(100) TeSe$_2$ surface (C2, No. 5)
functional: ML-r²SCAN+rVV10
specific surface energy: 0.2 J/m²